* SrCaGe [Pnma, no. 62], (1 0 1) slab, from the bulk band edges: ML-HSE E_vac − E_VBM 2.97 eV
* La0.8Si0.2O1.6/Ge interface: ML-r²SCAN with hybrid band edges (remark: a learned potential made the glass; this method failed a lab check) electron injection barrier 3.11 eV
* Sr2MgWO6 [I4/m], (101) surface, from the bulk band edges: ML-r²SCAN E_vac − E_VBM 4.49 eV
* LaSbS3 [I4_1, no. 80], (1 2 0) slab: ML-r²SCAN E_vac − E_VBM 5.37 eV
* VLa3 [I4/mmm, no. 139]: ML-r²SCAN predicted electronic band gap 0.00 eV
* Ba2Ti8Ni9Ir2Pd2 [Pm, no. 6]: ML-r²SCAN E_form -0.46 eV/atom
* a-Zr–Pb–O (21.3 at.% Zr, 18.1 at.% Pb and 60.6 at.% O): ML-r²SCAN+rVV10 (remark: a learned potential made the glass) mass density 6.71 g/cm^3
* K8SnSb4 [Fd-3m, no. 227]: ML-r²SCAN and r²SCAN+rVV10 static k value 8.9
* In2CoGa3 [P63/mmc]: ML-r²SCAN ħω_p 4.60 eV
* ZnMnMo3O8 [P6_3mc, no. 186], (10-10) slab, from the bulk band edges: ML-r²SCAN+U E_vac − E_VBM 5.92 eV
* MgHg2Se3 [Imm2, no. 44], Li substituting for Mg (Li_Mg), defect formation energy minimized over growth conditions: ML-r²SCAN+rVV10 with HSE06 band edges (remark: further charges may be stable) formation energy for EF in the middle of the band gap 0.34 eV
* Cu(001) on AlF3(01−12) (rhombohedral trifluoride structure): ML-r²SCAN+rVV10 with HSE06 band edges barrier height ΦBn 1.95 eV